To the reader: each result here is what a machine-learned model estimates the named functional would give, not a calculation or measurement. Some random noise has been added.

Note that the ML-DFT (r2SCAN) interface segregation energy (referenced to the dopant inside the semiconductor, negative if the best interface site attracts it) for the B_i defect at the HfRh (relaxed from COD 1522742)/Si(111) interface (remark: an idealized interface) is -2.2 eV.
Our ML-DFT (r2SCAN) estimate of the bulk-to-interface segregation energy for In on a host lattice site at the junction of a-Al0.6Si0.4O1.7 and Si(001) (remark: an idealized interface; a learned potential made the glass) is about -0.2 eV.
Applied to a substitutional P atom placed at the MgY (relaxed from COD 1539461)-on-SiGe(001) interface (remark: an idealized interface), ML-DFT (r2SCAN) gives the dopant segregation energy (positive if the dopant prefers the semiconductor interior to every interface site) as -1.5 eV.
For the Bi-on-Ge substitution at the Pt2Ge/Ge(111) interface (remark: an idealized interface), we find the ML-DFT (r2SCAN) segregation energy (negative when the best interface site is more stable than a site inside the semiconductor) to be -1.59 eV.
The segregation energy per atom (most stable interface position minus a position inside the semiconductor) for an interstitial F atom at the buried interface of a-Sc0.6La0.4O1.5-covered Si(001) (remark: an idealized interface; a learned potential made the glass), according to ML-DFT (r2SCAN), is -1.9 eV.
In this work, the interface segregation energy (lowest-energy interface site minus semiconductor bulk site) for Mo at an interstitial site located at the Si(110)/Ca (fcc) boundary (remark: an idealized interface) at the ML-DFT (r2SCAN) level is -2.2 eV.
The dopant segregation energy (positive if the dopant prefers the semiconductor interior to every interface site) obtained with ML-DFT (r2SCAN) for P occupying one Si site at the interface of V3Ge (relaxed from COD 1538974) on Si(001) (remark: an idealized interface) is about -1.3 eV.
Property: segregation energy per atom (most stable interface position minus a position inside the semiconductor); system: Bi on a host lattice site located at the Si(001)/Yb boundary (remark: an idealized interface); ML-DFT (r2SCAN) value: -1.6 eV.
Going by ML-DFT (r2SCAN), the interfacial segregation energy for the a-Lu0.8Nb0.2O1.7/Ge(001) interface with a substitutional Mg atom (remark: an idealized interface; a learned potential made the glass) should be -2.2 eV.
Our ML-DFT (r2SCAN) estimate of the best-site segregation energy for a single Ru interstitial at the plane of contact between TaC and Ge(110) (remark: an idealized interface) is -2.5 eV.
For a single C interstitial in the interfacial region of HfMo2/Si(110) (remark: an idealized interface), the segregation energy at the ML-DFT (r2SCAN) level of theory is -2.34 eV.
We report the ML-DFT (r2SCAN) segregation energy per dopant atom for the Sc_i defect at the interface of YGa6 (relaxed from COD 1523759) on SiGe(110) (remark: an idealized interface) as -1.7 eV.
The short answer is that the ML-DFT (r2SCAN) segregation energy for an interface between Ta2Si and Si(001) containing the Ag interstitial (remark: an idealized interface) is -1.34 eV.
ML-DFT (r2SCAN) | Ni at an interstitial site at the interface of Si(001) with an overlayer of LaCu2 (relaxed from COD 1524225) (remark: an idealized interface) | interfacial segregation energy | about -2.1 eV
The ML-DFT (r2SCAN) number for the interface segregation energy of the vanadium interstitial at the interface of Ge(111) with an overlayer of TiSi (remark: an idealized interface) is -2.6 eV.
In the ML-DFT (r2SCAN) description of S occupying one Si site at the interface that Si(001) forms with a-Al0.6Nd0.4O1.5 (remark: an idealized interface; a learned potential made the glass), the segregation energy (dopant energy at the best interface site minus that inside the semiconductor) is about -0.77 eV.
For reference, the ML-DFT (r2SCAN) bulk-to-interface transfer energy (dopant energy at the best interface site minus that in the semiconductor) for a single Al interstitial at the buried interface of Yb3Ge5-covered Ge(111) (remark: an idealized interface) is -2.6 eV.
